Estimated by a model fitted to DFT

compound; space group; case; theory; remark; result
rutile SnO2; -; Si atom occupying a Sn site beside Mg in place of one Sn atom; estimated HSE06; shallow levels aren't counted; energy of the 0/-1 transition above the valence band top 1.15 eV
BN; F-43m; empty B lattice site as a nearest neighbour of an extra F atom between lattice sites; surrogate HSE06; -; energy lowering upon pairing, v_B(0) + F_i(-1) → v_B–F_i(-1) 3.32 eV
C; Fd-3m; As occupying one C site directly beside the Co_i defect; ML-predicted HSE06; shallow levels aren't counted; +2/+1 level relative to the VBM 2.36 eV
zinc-blende GaP; F-43m; Be at an interstitial site in the first coordination shell of Be substituting for Ga; ML-HSE06; shallow levels aren't counted; ε(+1/-1) − E_V 1.72 eV
wurtzite GaN; P63mc; first-neighbour pair formed by H at an interstitial site and substitutional Ni on the Ga site; ML-predicted HSE06; -; binding energy of the pair in charge state 0 1.37 eV
ZnSe; -; -2 state of the C interstitial, zinc-blende; estimated HSE06; -; migration barrier 1.15 eV
β-Si3N4; P63/m; vacancy of N next to interstitial vanadium (V, which isn't a vacancy); ML-estimated DFT-HSE06; -; binding energy E_b (energy cost of separating the pair) for (Vac_N-vanadium_i)[2-] formed from Vac_N[-] + vanadium_i[-] 3.5 eV
bixbyite In2O3; -; single F interstitial paired with a single P atom replacing O at nearest-neighbour distance; surrogate HSE06; -; pair binding energy at total charge +2 1.39 eV
AlAs; -; N_As–V_As complex in the +3 charge state, zinc-blende; ML-r2SCAN; -; migration barrier 2.18 eV
cubic CaF2; -; nearest-neighbor pair of Nb replacing a Ca atom and Cd in place of one Ca atom; surrogate HSE06; shallow levels aren't counted; position of the +1/0 level above the VBM 7.19 eV
4H-SiC; P63mc; As on Si's site next to vanadium (V, which isn't a vacancy) on C's site; ML-estimated HSE06; -; binding energy (positive means attraction) for Fermi level at the conduction band minimum 1.38 eV
HfZrO4; Pc; nearest-neighbor pair of a Cu atom at an interstitial site and Mn at a Hf site, an ordered alloy; surrogate HSE06; -; binding energy (positive if they attract) (Mn_Hf(+1) + Cu_i(+3) → Mn_Hf–Cu_i(+4)) 0.09 eV
hexagonal La2O3; -; Ga occupying one O site and Sr at a site normally held by La on neighbouring sites; ML-predicted HSE06; shallow levels aren't counted; 0/-1 level relative to the VBM 3.2 eV
diamond-cubic Ge; -; Te-on-Ge substitution with In occupying one Ge site as its nearest neighbour; surrogate HSE06; -; binding energy (positive if they attract) (In_Ge(-1) + Te_Ge(+2) → In_Ge–Te_Ge(+1)) 0.89 eV
zircon (ZrSiO4); -; fluorine replacing an oxygen atom next to sodium at a zirconium site; surrogate HSE06; -; complex binding energy with E_F at mid-gap 1.65 eV
Pt; Fm-3m; I migration by the vacancy mechanism, fcc, on Pt's site, paired with a vacancy of Pt; ML-r2SCAN; -; migration barrier 1.2 eV
α-quartz germania; #152; vanadium interstitial complexed with a S substitutional on O; estimated HSE06 hybrid DFT; -; binding energy (positive if they attract) (S_O(0) + vanadium_i(-1) → S_O–vanadium_i(-1)) 0.64 eV
monoclinic Ga2O3; -; Se on O's site next to interstitial C; ML-predicted HSE06; -; binding energy (positive if they attract) (Se_O(0) + C_i(+1) → Se_O–C_i(+1)) -0.06 eV
cubic BAs; F-43m; Al replacing a B atom next to an extra, interstitial Be atom; ML-HSE06; -; binding energy when E_F lies at mid-gap 0.06 eV
YF3; -; Cu in interstitial configuration in the +2 charge state, orthorhombic; ML-estimated r2SCAN; -; migration barrier 1.47 eV
Cu2O; Pn-3m; As on O's site next to interstitial F; ML-predicted HSE06; -; energy released by the reaction As_O(+1) + F_i(-1) → As_O–F_i(0) 1.47 eV
corundum (Al2O3); -; substitutional N on the O site next to Li occupying one Al site; ML-predicted HSE06; shallow levels aren't counted; energy of the +2/+1 transition below the conduction band bottom 6.55 eV
hafnon (HfSiO4); -; La_Hf-Mn_i complex; ML-HSE06; -; binding energy for La_Hf(-1) + Mn_i(-1) → La_Hf–Mn_i(-2) -0.1 eV
zinc-blende GaSb; -; Ti(i), q = 0; estimated r2SCAN; -; migration barrier 1.12 eV
rhombohedral LaAlO3; -; beryllium substituting for lanthanum next to a calcium atom occupying a lanthanum site; estimated HSE06; -; association energy for Be_La(-3) + Ca_La(-1) → Be_La–Ca_La(-4) -0.26 eV
ZnO; P63mc; Nb_Zn–V_Zn pair in charge state -1, wurtzite; ML-r2SCAN; -; migration enthalpy 1.5 eV
monoclinic ZrO2; -; one H atom in an interstitial position paired with P at a site normally held by O at nearest-neighbour distance; ML-predicted HSE06; -; neutral binding energy 3.65 eV
alpha-BeO; -; Li-on-Be substitution with the Ga-on-Be substitution as its nearest neighbour; ML-estimated HSE06; -; binding energy associated with Ga_Be(+1) + Li_Be(-1) → Ga_Be–Li_Be(0) 0.62 eV
Y3Al5O12; Ia-3d; vanadium migration by the interstitial mechanism, garnet, charge +3; ML-predicted HSE06; -; migration barrier 1.08 eV
diamond cubic Si; Fd-3m; Ag on Si's site next to Bi on Si's site; ML-predicted HSE06; shallow levels aren't counted; (0/-1) level measured from the valence band maximum 0.74 eV
monoclinic HfO2; -; interstitial Fe next to interstitial H; ML-estimated HSE06; shallow levels aren't counted; E(-1/-2) − E_VBM 5.63 eV
LiTaO3; R3c; interstitial Al diffusion, rhombohedral, charge +1; ML-predicted r2SCAN; -; migration barrier 1.59 eV